Estimates for ideal, clean interfaces

formula & functional & remark & work of separation [J/m²] \\
\hline
Ir$_3$Si(110) (I4/mcm)/BiF$_3$(101) (Pnma) & ML-predicted r2SCAN+rVV10 & this method failed a lab check: work of separation & 1.16 \\
LaBO$_3$(101) (Pnma)/SiO$_2$(001) (P4$_1$2$_1$2) & ML-predicted r2SCAN+rVV10 & - & 2.3 \\
I4/mmm TiAl3(112) on I4/mcm Pt3Ge(112) & ML-predicted r2SCAN+rVV10 & - & 3.92 \\
BaNiF$_6$(10-10) (R-3m)/GeS(100) (Pnma) & ML-predicted r2SCAN+rVV10 & - & 0.45 \\
P4/mbm V3B2(100) on Pnma MgB4(001) & ML-predicted r2SCAN+rVV10 & this method failed a lab check: work of separation & 4.54 \\
SiC(100) (F-43m)/CdZnTe$_2$(001) (P-4m2) [zincblende (100)] & ML-predicted r2SCAN+rVV10 & - & 2.04 \\
CuMnAs(100) (P4/nmm)/Re(0001) (P6$_3$/mmc) & ML-predicted r2SCAN+rVV10 & - & 3.67 \\
PrH$_2$(110) (Fm-3m)/VB(111) (Cmcm) & ML-predicted r2SCAN+rVV10 & - & 2.13 \\
MoS$_2$(0001) (P6$_3$/mmc)/AlN(11-20) (P6$_3$mc) & ML-predicted r2SCAN+rVV10 & - & 0.4 \\
NbGe$_2$(10-11) (P6$_2$22)/CaAgAs(10-10) (P-62m) & ML-predicted r2SCAN+rVV10 & this method failed a lab check: work of separation & 1.81 \\
PrHg(110) (Pm-3m)/InSb(110) (F-43m) & ML-predicted r2SCAN+rVV10 & this method failed a lab check: work of separation & 1.42 \\
SrSn(001) (Cmcm)/Nb$_5$Si$_3$(100) (I4/mcm) & ML-predicted r2SCAN+rVV10 & - & 1.94 \\
Ce(111) on LaGaO$_3$(010) & ML-predicted r2SCAN+rVV10 & this method failed a lab check: a work of adhesion's change between two substrates & 3.87 \\
Tc(10-10) (P6$_3$/mmc)/CdSiAs$_2$(110) (I-42d) & ML-predicted r2SCAN+rVV10 & this method failed a lab check: work of separation & 2.66 \\
TiTe$_2$(0001) (P-3m1)/Na(110) (Im-3m) & ML-predicted r2SCAN+rVV10 & - & 1.04 \\
TaP(001) (I4$_1$md)/MoGe$_2$(001) (Pnma) & ML-predicted r2SCAN+rVV10 & - & 4.97 \\
CoAl(110) on InTaO$_4$(−111) & ML-predicted r2SCAN+rVV10 & this method failed a lab check: a work of adhesion's change between two substrates & 1.46 \\
SrTl(110) (Pm-3m)/HgCdTe$_2$(100) (P-4m2) [zincblende (110)] & ML-predicted r2SCAN+rVV10 & this method failed a lab check: work of separation & 1.21 \\
V$_3$B$_2$(100) (P4/mbm)/PdCoO$_2$(01-12) (R-3m) & ML-predicted r2SCAN+rVV10 & - & 3.83 \\
PbZrO$_3$(001) (Pbam)/Ba$_2$PbO$_4$(001) (I4/mmm) & ML-predicted r2SCAN+rVV10 & - & 2.68 \\
MgTa$_2$O$_6$(100) (P4$_2$/mnm)/NiF$_2$(100) (P4$_2$/mnm) & ML-predicted r2SCAN+rVV10 & - & 2.42 \\
Pb(001) on Ta-terminated Ta$_2$N(10−11) & ML-predicted r2SCAN+rVV10 & this method has passed no lab check, and failed one on pairs that react & 2.7 \\
Os(0001) on rutile-type TiO$_2$(101) & ML-predicted r2SCAN+rVV10 & this method failed a lab check: a work of adhesion's change between two substrates & 1.63 \\
TaN(10-11) (P-6m2)/NiAl(110) (Pm-3m) & ML-predicted r2SCAN+rVV10 & - & 3.71 \\
TiSi(110) (Pnma)/Y$_2$C(10-14) (R-3m) & ML-predicted r2SCAN+rVV10 & - & 2.24 \\
Sr$_2$Sn(101) (Pnma)/ZnO(10-10) (P6$_3$mc) & ML-predicted r2SCAN+rVV10 & - & 1.92 \\
R-3m KLaO2(10-14) on I41/a CaWO4(001) & ML-predicted r2SCAN+rVV10 & - & 0.78 \\
Fm-3m Al(110) on P213 PdGa(110) & ML-predicted r2SCAN+rVV10 & - & 3.25 \\
NbAs$_2$(20-1) (C2/m)/Rh(111) (Fm-3m) & ML-predicted r2SCAN+rVV10 & - & 3.51 \\
BaSnO$_3$(100) (Pm-3m)/CaS(100) (Fm-3m) & ML-predicted r2SCAN+rVV10 & - & 1.89 \\
CdSe(0001)A (P6$_3$mc)/WS$_2$(0001) (P6$_3$/mmc) & ML-predicted r2SCAN+rVV10 & - & 0.24 \\
Nb(111) (Im-3m)/YB$_4$(100) (P4/mbm) & ML-predicted r2SCAN+rVV10 & - & 3.05 \\